Task: estimate the ML-HSE06 + spin-orbit coupling result for GaSb0.625As0.375/Ga0.4375In0.5625As, coherently strained to (001)-oriented GaAs (remark: this method failed a lab check).
Answer: VBM of the first layer relative to the second layer 0.6 eV